compound & theory & Gibbs free energy of grain boundary segregation [eV] \\
\hline
Ge dissolved in Co (hcp) at 450 K & ML-r2SCAN meta-GGA & -0.3 \\
Pd impurity in Au at T = 550 K & ML-r2SCAN meta-GGA & -0.1 \\
Sb in Ta at 600 K & ML-r2SCAN meta-GGA & -0.7 \\
Re impurity in Al at T = 650 K & ML-r2SCAN meta-GGA & -0.3 \\
K in Ru at 900 K & ML-r2SCAN meta-GGA & -1.7 \\
Li impurity in Cu at T = 750 K & ML-r2SCAN meta-GGA & -0.2 \\
Zr impurity in Ag at T = 400 K & ML-r2SCAN meta-GGA & -0.2 \\
Ru impurity in Ir at T = 700 K & ML-r2SCAN meta-GGA & -0.1 \\
S impurity in Cu at T = 750 K & ML-r2SCAN meta-GGA & -0.9 \\
Ga in Ag at 750 K & ML-r2SCAN meta-GGA & -0.2 \\
Li in Cu at 450 K & ML-r2SCAN meta-GGA & -0.3 \\
Au in Cu at 400 K & ML-r2SCAN meta-GGA & -0.3 \\
Ge impurity in Cu at T = 900 K & ML-r2SCAN meta-GGA & -0.4 \\
O impurity in Ni at T = 750 K & ML-r2SCAN meta-GGA & -1.3 \\
Ta impurity in Ru at T = 450 K & ML-r2SCAN meta-GGA & -0.3 \\
As impurity in Pt at T = 800 K & ML-r2SCAN meta-GGA & -0.7 \\
O impurity in Mo at T = 450 K & ML-r2SCAN meta-GGA & -2.7 \\
Si impurity in Ni at T = 550 K & ML-r2SCAN meta-GGA & -0.4 \\
Li impurity in Ta at T = 700 K & ML-r2SCAN meta-GGA & -0.9 \\
C impurity in Mo at T = 400 K & ML-r2SCAN meta-GGA & -2.3 \\
Fe impurity in Al at T = 650 K & ML-r2SCAN meta-GGA & -0.3 \\
Ca impurity in Co at T = 600 K & ML-r2SCAN meta-GGA & -1.5 \\
S impurity in Au at T = 700 K & ML-r2SCAN meta-GGA & -0.7 \\
Sr impurity in Ag at T = 700 K & ML-r2SCAN meta-GGA & -0.9 \\
Si impurity in Co at T = 850 K & ML-r2SCAN meta-GGA & -0.3 \\
In in Cu at 500 K & ML-r2SCAN meta-GGA & -0.6 \\
Se impurity in Cu at T = 850 K & ML-r2SCAN meta-GGA & -0.8 \\
F in Co at 650 K & ML-r2SCAN meta-GGA & -1.3 \\
Tc impurity in Ag at T = 500 K & ML-r2SCAN meta-GGA & 0.0 \\
Be impurity in Co at T = 600 K & ML-r2SCAN meta-GGA & -0.3 \\
Se impurity in Cu at T = 400 K & ML-r2SCAN meta-GGA & -0.9 \\
O impurity in W at T = 900 K & ML-r2SCAN meta-GGA & -3.1 \\